Values estimated by a neural network (not calculations)

ML-r2SCAN meta-GGA gives Al2ZrSc5 in Pbam, no. 55 a R(633 nm) of 57.6 %.
ML-r2SCAN meta-GGA gives Ga2Al5Sr in Immm, no. 71 a R(633 nm) of 63.3 %.
ML-r2SCAN meta-GGA gives Li2Ir2Ge3 in C2/m a R(633 nm) of 44.9 %.
ML-r2SCAN meta-GGA gives Pt5Si2Ca in Pbam a R(633 nm) of 55.1 %.
ML-r2SCAN meta-GGA predicts that Ga4Au3MgTa2 in P-4m2, no. 115 has a R(633 nm) of 52.6 %.
ML-r2SCAN meta-GGA gives TiAuRhSr2 in P4/mmm, no. 123 a R(633 nm) of 50.0 %.
ML-r2SCAN meta-GGA gives BiP2O6 in Cmcm, no. 63 a R(633 nm) of 9.3 %.
ML-r2SCAN meta-GGA gives PdCa2Sb2 in C2/m, no. 12 a R(633 nm) of 39.5 %.
ML-r2SCAN meta-GGA gives Ga2IrPdSc4 in R-3m, no. 166 a R(633 nm) of 41.3 %.
ML-r2SCAN meta-GGA predicts that Ag2SrBa2 in P4/mbm, no. 127 has a R(633 nm) of 62.2 %.
ML-r2SCAN meta-GGA gives AlZr3HfTeN in Cmcm, no. 63 a R(633 nm) of 50.6 %.
ML-r2SCAN meta-GGA predicts that B2 AuSc has a R(633 nm) of 47.5 %.
ML-r2SCAN meta-GGA predicts that PtSc4Y in P4/mmm, no. 123 has a R(633 nm) of 53.6 %.
ML-r2SCAN meta-GGA gives Ir16MgLa6Ca in R3m, no. 160 a R(633 nm) of 67.3 %.
ML-r2SCAN meta-GGA gives Ag2PdGa8 in C2/m, no. 12 a R(633 nm) of 76.4 %.
ML-r2SCAN meta-GGA predicts that Zn5CuTi6 in Cmmm, no. 65 has a R(633 nm) of 52.7 %.
ML-r2SCAN meta-GGA gives Ru6Ir5Co5Zn6Sc2 in P-3m1, no. 164 a R(633 nm) of 61.2 %.
ML-r2SCAN meta-GGA predicts that In12CoMo3Ir15Ru3 in P4/mmm has a R(633 nm) of 60.1 %.
ML-r2SCAN meta-GGA gives Sr2CaZn3Si6Ir3 in R-3m, no. 166 a R(633 nm) of 47.0 %.
ML-r2SCAN meta-GGA gives AlPd6Ba2Ge in C2/m, no. 12 a R(633 nm) of 49.1 %.
ML-r2SCAN meta-GGA gives Cu2ZrSn in I4/mmm a R(633 nm) of 49.2 %.
ML-r2SCAN meta-GGA predicts that Ga12Al20TiHf3 in P-3, no. 147 has a R(633 nm) of 71.1 %.
ML-r2SCAN+rVV10 gives IrAg3Te8 in C2/m, no. 12 a R(633 nm) of 68.7 %.
ML-r2SCAN meta-GGA gives Sn3ZnSr5 in P6_3/mcm, no. 193 a R(633 nm) of 46.6 %.